About these data: all values are estimated by a machine-learned model of the named method and are neither calculated nor measured. Some random noise has been added.

The value we adopt for the ML-predicted r²SCAN energy of segregation (dopant at the optimal interface site minus dopant in the semiconductor) of interstitial Al at the interface that Si(111) forms with PdGe (remark: an idealized interface) is -2.0 eV.
As for the interface between TiAl(101) and Ti-terminated Mn5Si3-type Ti5Si3(0001) containing a sheet density of 3.1e14 N atoms per cm² (remark: this method has passed no lab check, and failed one on pairs that react), the separation energy per unit area (after relaxation, impurity kept on the side that minimizes the energy) with ML-predicted r2SCAN+rVV10 comes out at about 2.82 J m-2.
In the case of an extra vanadium atom between lattice sites at the plane of contact between Er3Si5 (AlB2 type with ordered vacancies) and Ge(110) (remark: an idealized interface), the segregation energy from ML-predicted r²SCAN is -3.0 eV.
For the Bi<sub>Ga</sub>–As<sub>Ga</sub> complex in beta-Ga<sub>2</sub>O<sub>3</sub>, the ML-predicted HSE pairing energy (energy cost of separating the pair) for neutral defects is 1.76 eV.
What does ML-predicted r²SCAN give for the energy of segregation (dopant at the optimal interface site minus dopant in the semiconductor) of Bi on the Si sublattice placed at the Hf-on-Si(001) interface (remark: an idealized interface)? -1.07 eV.
The ML-predicted r²SCAN data give the segregation energy per atom (most stable interface position minus a position inside the semiconductor) for the Se-on-Si substitution at the boundary between Si(110) and a film of Ru (remark: an idealized interface) as about -2.1 eV.
According to ML-predicted r²SCAN, the bulk-to-interface segregation energy for Ge at a site normally held by Si at the buried interface of Hf3Si2-covered Si(111) (remark: an idealized interface) equals -0.1 eV.
For the complex binding energy for neutral defects (positive means attraction) of a phosphorus substitutional on silicon adjacent to sulfur in an interstitial position in β-Si3N4, ML-predicted HSE yields 2.8 eV.
We report the ML-predicted r2SCAN+rVV10 work of adhesion (energy per area to part the interface into relaxed surfaces, leaving the impurity where the energy is lower) for CuPd(110) bonded to anti-anatase-type Mo2N(001) with 5.5e14 atoms/cm² of P in between (remark: this method has passed no lab check, and failed one on pairs that react) as 2.8 J m-2.
Applied to the interface between Cu(001) and SiO2(101) (α-cristobalite type) containing H at a coverage of 0.15 ML (remark: this method failed a lab check: a work of adhesion's change between two substrates), ML-predicted r2SCAN+rVV10 gives the separation energy per unit area (after relaxation, impurity kept on the side that minimizes the energy) as 0.3 J m-2.
With the ML-predicted r²SCAN functional, the film-substrate work of separation (including relaxation, with the impurity remaining on the surface where it is more stable) for a layer of Bi(0001) on a substrate of TaN(10-10) (tungsten carbide type) with S at 1.33 monolayer coverage sandwiched between them (remark: not checked against measurements) works out to 0.06 J m-2.
Using ML-predicted HSE, we find that the pairing energy (positive if bound) for neutral defects for a complex of molybdenum at an interstitial site and scandium at an interstitial site in zinc-blende boron arsenide is 1.4 eV.
In ML-predicted r2SCAN+rVV10, the impurity-modified work of separation associated with the Au(111)/TiSi2(111) (C49 type) interface after the addition of B at an areal density of 8.7 nm^-2 (remark: this method has passed no lab check, and failed one on pairs that react) is about 1.7 J m-2.
Note on interstitial Ni next to interstitial Ni in zinc-blende InP (F-43m): binding energy (positive if they attract) (between neutral defects) with ML-predicted HSE is 0.6 eV.
According to ML-predicted HSE, the binding energy (positive if they attract) (between neutral defects) for Co$_{Si}$–O$_{i}$ in zinc-blende SiGe (#216, alloy in an ordered configuration) equals 0.70 eV.
